Estimates from a network trained on simulations for known or invented materials.

crystal	functional	smallest cross-interface atomic separation [Å]
Ni3P(110) grown on ZnTe(100)	ML-r2SCAN+rVV10	2.37
BeTe(110) grown on Co2B(101)	ML-r2SCAN+rVV10	1.93
KZnF3(100) grown on K2Te(110), fit 2	ML-r2SCAN+rVV10	2.53
P-4m2 AlInP2(100) [zincblende (110)] on R3m GeTe(11-20)	ML-r2SCAN+rVV10	2.38
NaF(100) grown on BiGaO3(001)	ML-r2SCAN+rVV10	2.23
CsF(100) grown on ZrSi2(010), fit 2	ML-r2SCAN+rVV10	2.10
P21/m MoTe2(001) on Pna21 CdP2(100)	ML-r2SCAN+rVV10	3.03
P-3m1 SrZn2P2(10-11) on Pnma YAlO3(100)	ML-r2SCAN+rVV10	2.09
CeO2(110) grown on ZrN(100), fit 2	ML-r2SCAN+rVV10	2.05
R-3m PdCoO2(01-15) on R-3m Sb2Te3(0001)	ML-r2SCAN+rVV10	2.50
CoGe2(110) grown on PtCoO2(0001), fit 2	ML-r2SCAN+rVV10	2.42
AgLaOS(001) grown on ZnIn2Se4(100)	ML-r2SCAN+rVV10	2.58
AgI(100) grown on Cu3VS4(110)	ML-r2SCAN+rVV10	2.45
Pt2Si(112) grown on MgO(100)	ML-r2SCAN+rVV10	2.16
Fe2B(001) grown on TaN(10-10) [P-6m2]	ML-r2SCAN+rVV10	1.81
Cr3C(010) grown on SrZn2As2(0001)	ML-r2SCAN+rVV10	2.43
C2/m Nb2Se(001) on Fm-3m TiN(100)	ML-r2SCAN+rVV10	2.24
LaCuOSe(102) grown on SrMnO3(100)	ML-r2SCAN+rVV10	1.96
CaO2(001) grown on AgCl(100)	ML-r2SCAN+rVV10	2.51
LaBi(100) grown on CaIn2P2(10-10)	ML-r2SCAN+rVV10	2.91
Ru4Si3(010) grown on cubic HfO2(111)	ML-r2SCAN+rVV10	1.76
LiAlSi(110) grown on InP(110)	ML-r2SCAN+rVV10	2.37
ErMg(100) grown on Gd3BiO3(100)	ML-r2SCAN+rVV10	2.23
Pt(100) grown on LiPd(0001)	ML-r2SCAN+rVV10	2.57